crystal & functional & estimated second layer's gap [eV] \\
\hline
In0.5Al0.5As0.5625P0.4375/In0.5Al0.1875Ga0.3125As on In0.55Ga0.45As(110) & ML-HSE06 with spin–orbit coupling & 0.91 \\